Predictions of a model fitted to DFT for materials that may not exist

According to ML-r²SCAN+rVV10, amorphous Si94Sn6 oxide (remark: a learned potential made the glass) has a ΔE_f of -2.87 eV/atom.
At the ML-r²SCAN with HSE06 band edges level, the O-terminated diamond(111)/Zr2Pd interface (remark: this method failed a lab check) shows a Schottky barrier height for electrons of 3.64 eV.
According to ML-r2SCAN meta-GGA, Tl2SnTe2S3 (P-1) has a m_h* of 0.79 m0.
At the ML model of a dielectric-dependent hybrid with spin–orbit coupling level, the junction between BiAl0.25Sc0.75O3 and SrSnO3 on GdScO3(001) (remark: this method failed a lab check) shows a valence band discontinuity ΔE_v (positive if higher in BiAl0.25Sc0.75O3) of 1.56 eV.